Machine-learning estimates for materials that may not exist (not simulated directly).

tetragonal Y$_{2}$AlPd$_{3}$Si$_{4}$ [P4mm, no. 99] by ML-r2SCAN → ε″ (interband, 1.25 eV) 20.1
Tl2Mg2Mo3O12 [P213] by ML-r2SCAN → hole DOS effective mass 15.6 m_0
rhombohedral Cs$_{2}$LiGaF$_{6}$ [R$\bar{3}$m, no. 166] by ML-HSE06 → birefringence Δn 0.004
hexagonal Ba$_{3}$W$_{2}$O$_{9}$ [P6$_{3}$/mmc, no. 194] by ML-r2SCAN → phonon free energy at 1000 K -277 meV/atom
orthorhombic SrMgHf$_{2}$O$_{6}$ [Pmc2$_{1}$, no. 26] by ML-r²SCAN+SOC → valence-band spin-splitting coefficient α 0.0992 eV Å
orthorhombic Mn$_{3}$InIr$_{5}$Cl [Immm, no. 71] by ML-r2SCAN → longitudinal speed of sound 4.26 km s⁻¹
rhombohedral Na$_{3}$SrMnN$_{3}$ [R$\bar{3}$, no. 148] by ML-r2SCAN → magnetic moment per atom 0.000 μB/atom
cubic HfMnCu$_{4}$ [F$\bar{4}$3m, no. 216] by ML-r2SCAN → ⟨ε$_{2}$^inter⟩ (800–2500 nm) 39.8
In(001) (I4/mmm)/PbTiO$_{3}$(100) (Pm$\bar{3}$m) interface by ML-r²SCAN+rVV10 → shortest nearest-neighbour distance across the interface 2.36 Å
Ta$_{2}$Se/GaN(000$\bar{1}$) interface by ML-r²SCAN with HSE06 band edges (remark: this method failed a lab check) → p-type Schottky barrier 2.07 eV
Mg12Sn2Pd5Au5 [P42/mcm] by ML-r2SCAN → small-sphere absorption in water over the 400–700 nm range 17.1 μm²/μm³
cubic Sc$_{4}$Ag$_{7}$Ga$_{6}$ [Im$\bar{3}$m, no. 229] by ML-r2SCAN → Debye characteristic temperature 311 K